Estimates, from a fitted model

For each compound: ML-estimated band gap [electron volts]; ML-estimated static dielectric constant
titanium thallium chromium fluoride (Ti₄TlCr₂F₁₉) is 2.47 7.3
holmium(III) selenide is 2.01 15.3
titanium zinc tin oxide (Ti₁.₀₃Zn₁.₉₂Sn₀.₀₁O₄) is 3.38 21.1
Bi₄HO₄F₃ (P4/nmm, No. 129) is 3.35 41.0
ordered Mg₀.₂₅Cd₀.₅Zn₀.₂₅Te is 2.05 9.5
indium copper selenide (In₁.₀₁Cu₁.₄₄Se₁.₅₆) is 1.08 15.0
thulium manganese oxide (TmMnO₄) is 1.85 14.5
Y2MgS4 is 3.31 11.4
Eu₂MnSi₂S₆O is 2.54 9.3
CsInSe₃O₈ is 4.52 9.9
aluminum indium antimonide (Al₀.₂In₀.₈Sb) is 0.55 15.7
Cd₀.₇₅Ga₀.₀₅Sc₂.₀₅Ag₀.₂Te₄ is 0.73 17.4
Ba₂ScV₀.₇₅Sb₀.₂₅O₆ is 2.81 25.4
nickel indium telluride (NiIn₂Te₄) is 0.61 17.2
Rb2Se2 (P-62m) is 1.82 6.2
Cs₂SnI₂.₉₉Br₃.₀₁ is 1.60 8.2
PtSe₁.₈S₀.₂ is 0.88 20.6
Ga1.08Sb0.92Se0.3 is 0.68 15.7
Si₂.₉₅Ge₀.₀₅Os₂ is 0.98 31.0
terbium gallium borate is 6.02 11.7
NaPrGeS4 (P212121) is 3.08 12.6
Rb₃BaSb₇TeO₁₅ is 2.80 11.4
CaBiBrO2 is 3.45 14.4
RbCeP₂S₆ is 2.56 9.1
Ca₀.₅₈Ge₀.₄₂S is 2.26 14.3
Al₀.₈₅Ga₀.₁₅As₀.₁Sb₀.₉ (F4̄3m, No. 216) is 1.41 12.5
Sb₂S₂.₁₅Se₀.₈₅ is 1.44 85
MgFe₄Ni₀.₉Cu₀.₁O₈ is 1.90 14.6
Cu0.635Ga0.6Ge0.39SeS (I-42d) is 1.93 10.5
Al4CdAs4Te is 1.97 10.7
Fe0.679Co0.291Se2 is 0.70 22.0
Mg₃Be₈Hg₂Se₁₁S₂ is 2.66 10.0